{"formula": "KNaLaNbO5", "sg": "P4/nmm", "case": "Mo on Nb's site, in the growth that favours it most", "xc": "ML-r2SCAN with HSE06 band edges", "remark": "further charges may be stable", "formation energy E_f of the defect with charge +1 for a Fermi level at the top of the valence band [eV]": -3.82}
{"formula": "La2MnTiS5", "sg": "P4mm", "xc": "ML-r2SCAN+rVV10", "magnitude of the spin polarisation of the Fermi-level density of states [%]": 0.5}